Approximate values from a learned model for real and hypothetical materials (not first-principles results):

ML-r2SCAN+U+rVV10 shifted to the HSE06 gap run on CrNiRbCl6 (#163) finished: photon energy at which the direct absorption coefficient reaches 1 μm⁻¹ = 4.1 eV